Estimates, from a fitted model

# ML-estimated longitudinal speed of sound [km/s]; ML-estimated enthalpy of formation ΔH_f [eV/atom]; ML-estimated volume per atom [Å³ per atom]; ML-estimated bulk modulus [GPa]; ML-estimated Debye θ [K]
Y0.9Mg0.1 4.12, -0.09, 32.0, 40.8, 231
Cu2Ga0.2Ge0.8Se3 3.74, -0.33, 21.7, 53, 246
MgSnSb2 3.70, -0.21, 33.6, 43.9, 218
Ho6Bi2Ru 3.33, -0.66, 26.9, 65, 187
AgB0.25Sb0.75Te2 2.81, -0.09, 27.6, 38.0, 148
Sm0.97Tm0.03 2.90, -0.04, 33.2, 37.7, 167
Ta6Si5 (Ibam, #72) 5.6, -0.58, 15.28, 221, 430
Mg2Ge0.0079Si0.7821Sn0.2Sb0.01 6.9, -0.24, 22.2, 52, 506